amorphous Mg43Si41Al12Y4 oxide
functional: ML-r2SCAN
remark: a learned potential made the glass
ΔE_f: -3.0 eV per atom

amorphous Sb26Si21Te44Se9
functional: ML-r2SCAN+D3
remark: a learned potential made the glass
ΔE_f: 0.0 eV per atom

amorphous Si69Ta23Al8 oxynitride with 26% N
functional: ML-r2SCAN
remark: a learned potential made the glass
ΔE_f: -2.3 eV per atom

amorphous Se51Si23Te14S12
functional: ML-r2SCAN+D3
remark: a learned potential made the glass
ΔE_f: -0.3 eV per atom

amorphous Te9Si15As7Se69
functional: ML-r2SCAN+D3
remark: a learned potential made the glass
ΔE_f: -0.2 eV per atom

amorphous Se33Te27Ge21Si19
functional: ML-r2SCAN+D3
remark: a learned potential made the glass
ΔE_f: -0.1 eV per atom

amorphous Te79Sb13Si8
functional: ML-r2SCAN+D3
remark: a learned potential made the glass
ΔE_f: 0.1 eV per atom

amorphous GeO2-Al2O3 (molar ratio 84.4:15.6)
functional: ML-r2SCAN
remark: a learned potential made the glass
ΔE_f: -2.4 eV per atom

amorphous Ge50Se44Si6
functional: ML-r2SCAN+D3
remark: a learned potential made the glass
ΔE_f: -0.1 eV per atom

amorphous Si84Al16 oxynitride with 10% N
functional: ML-r2SCAN
remark: a learned potential made the glass
ΔE_f: -2.7 eV per atom

amorphous La2O3-doped Al2O3 (21 mol% La2O3)
functional: ML-r2SCAN
remark: a learned potential made the glass
ΔE_f: -3.3 eV per atom

amorphous Ge42Mg18Te31S9
functional: ML-r2SCAN+D3
remark: a learned potential made the glass
ΔE_f: -0.3 eV per atom